{"formula": "hexagonal PtSb (10-11)/cubic LaN (100)", "xc": "ML-r²SCAN+rVV10 with HSE06 band edges", "remark": "this method failed a lab check", "Schottky barrier to the conduction band [eV]": -0.27}
{"formula": "P4/mbm Hf3Si2(100) on Pbcm TlF(001), fit 2", "xc": "ML-r²SCAN+rVV10 with HSE06 band edges", "remark": "this method failed a lab check", "Schottky barrier to the conduction band [eV]": 0.66}
{"formula": "rock-salt NbN (100)/monoclinic Ag2SiS3 (001)", "xc": "ML-r²SCAN+rVV10 with HSE06 band edges", "remark": "this method failed a lab check", "Schottky barrier to the conduction band [eV]": 0.38}
{"formula": "cubic YPt3 (100)/trirutile-type MgTa2O6 (100)", "xc": "ML-r²SCAN+rVV10 with HSE06 band edges", "remark": "this method failed a lab check", "Schottky barrier to the conduction band [eV]": 0.80}
{"formula": "CrB-type TaB (010)/cubic BP (110), coincidence cell 2", "xc": "ML-r²SCAN+rVV10 with HSE06 band edges", "remark": "this method failed a lab check", "Schottky barrier to the conduction band [eV]": 1.29}
{"formula": "Ccce AuSn4(010) on Cmce Ba2PdF6(100)", "xc": "ML-r²SCAN+rVV10 with HSE06 band edges", "remark": "this method failed a lab check", "Schottky barrier to the conduction band [eV]": 0.95}
{"formula": "body-centered cubic W (110)/B3 AlSb (111)A, coincidence cell 2", "xc": "ML-r²SCAN+rVV10 with HSE06 band edges", "remark": "this method failed a lab check", "Schottky barrier to the conduction band [eV]": 0.96}
{"formula": "P63/mmc Cr2AlC(0001) on I-4 Cu2ZnGeTe4(001)", "xc": "ML-r²SCAN+rVV10 with HSE06 band edges", "remark": "this method failed a lab check", "Schottky barrier to the conduction band [eV]": 0.11}
{"formula": "CuAu-type NbIr (110)/wurtz-stannite Cu2MgSiSe4 (010)", "xc": "ML-r²SCAN+rVV10 with HSE06 band edges", "remark": "this method failed a lab check", "Schottky barrier to the conduction band [eV]": 1.17}
{"formula": "hexagonal Tc (0001)/B1 MgO (100), coincidence cell 2", "xc": "ML-r²SCAN+rVV10 with HSE06 band edges", "remark": "this method failed a lab check", "Schottky barrier to the conduction band [eV]": 3.25}
{"formula": "Pmmn Cu3Sn(100) on Ama2 Sr2GeSe4(100)", "xc": "ML-r²SCAN+rVV10 with HSE06 band edges", "remark": "this method failed a lab check", "Schottky barrier to the conduction band [eV]": 0.81}
{"formula": "hexagonal PdTe (10-11)/orthorhombic Sr3Sn2O7 (100)", "xc": "ML-r²SCAN+rVV10 with HSE06 band edges", "remark": "this method failed a lab check", "Schottky barrier to the conduction band [eV]": 1.58}
{"formula": "P63/mmc Ru2B3(10-12) on Fd-3m Si(100)", "xc": "ML-r²SCAN+rVV10 with HSE06 band edges", "remark": "this method failed a lab check", "Schottky barrier to the conduction band [eV]": 0.63}
{"formula": "body-centered cubic Na (110)/rhombohedral Bi2Te3 (0001)", "xc": "ML-r²SCAN+rVV10 with HSE06 band edges", "remark": "this method failed a lab check", "Schottky barrier to the conduction band [eV]": -0.98}
{"formula": "P42/mnm IrO2(110) on Cmcm CaPtO3(110)", "xc": "ML-r²SCAN+rVV10 with HSE06 band edges", "remark": "this method failed a lab check", "Schottky barrier to the conduction band [eV]": 2.26}
{"formula": "hexagonal MoP (10-10)/orthorhombic SrBi2Ta2O9 (100)", "xc": "ML-r²SCAN+rVV10 with HSE06 band edges", "remark": "this method failed a lab check", "Schottky barrier to the conduction band [eV]": 0.64}
{"formula": "CaF2-type NiSi2 (110)/NaCl-type TbN (100)", "xc": "ML-r²SCAN+rVV10 with HSE06 band edges", "remark": "this method failed a lab check; 4f levels left out", "Schottky barrier to the conduction band [eV]": -0.15}
{"formula": "P63/mmc Ti2AlN(0001) on C2/m PdSe(20-1)", "xc": "ML-r²SCAN+rVV10 with HSE06 band edges", "remark": "this method failed a lab check", "Schottky barrier to the conduction band [eV]": 0.27}
{"formula": "Pm-3m LaPd3(100) on P3121 AlAsO4(01-12)", "xc": "ML-r²SCAN+rVV10 with HSE06 band edges", "remark": "this method failed a lab check", "Schottky barrier to the conduction band [eV]": 1.31}
{"formula": "cubic LaPb3 (110)/orthorhombic Sr2Ta2O7 (010)", "xc": "ML-r²SCAN+rVV10 with HSE06 band edges", "remark": "this method failed a lab check", "Schottky barrier to the conduction band [eV]": -0.06}
{"formula": "face-centered cubic Pt (110)/tetragonal Zr3GeO8 (001)", "xc": "ML-r²SCAN+rVV10 with HSE06 band edges", "remark": "this method failed a lab check", "Schottky barrier to the conduction band [eV]": 2.12}
{"formula": "hexagonal La (0001)/M'-type GdTaO4 (001), coincidence cell 3", "xc": "ML-r²SCAN+rVV10 with HSE06 band edges", "remark": "this method failed a lab check; 4f levels left out", "Schottky barrier to the conduction band [eV]": 0.85}
{"formula": "orthorhombic ZrPtGe (001)/cubic AlP (110)", "xc": "ML-r²SCAN+rVV10 with HSE06 band edges", "remark": "this method failed a lab check", "Schottky barrier to the conduction band [eV]": 0.64}
{"formula": "monoclinic CuAl (10-1)/hexagonal AlN (0001)A, coincidence cell 2", "xc": "ML-r²SCAN+rVV10 with HSE06 band edges", "remark": "this method failed a lab check", "Schottky barrier to the conduction band [eV]": 2.58}